Compound, Theory, Remark, Valence band offset (film relative to the substrate) [eV]
Fd-3m ZnAl2O4(110) on I4mm BaSrTi2O6(110) [perovskite (100)], ML-r2SCAN+rVV10 with HSE06 band edges, -, -0.8
SrO (100) with an YNiSb (110) overlayer, ML-r2SCAN+rVV10 with HSE06 band edges, -, 3.4
F-43m AlSb(111)B on Pmc21 ScAlN2(100) [wurtzite (11-20)], ML-r2SCAN+rVV10 with HSE06 band edges, -, 1.7
SiC2N4 (111) with a MgCl2 (0001) overlayer, ML-r2SCAN+rVV10 with HSE06 band edges, -, -2.8
Pm-3m RbHgF3(110) on Pa-3 FeS2(100), ML-r2SCAN+rVV10 with HSE06 band edges, -, -0.7
"Nb2O5 (100) with a Gd2O3 (110) overlayer, fit 2", ML-r2SCAN+rVV10 with HSE06 band edges, 4f levels left out, 0.3
ZnAl2O4 (110) with a SrSi6N8 (100) overlayer, ML-r2SCAN+rVV10 with HSE06 band edges, -, 1.3
Mg3Sb2 (10-11) with a CuInO2 (01-12) overlayer, ML-r2SCAN+rVV10 with HSE06 band edges, -, -1.6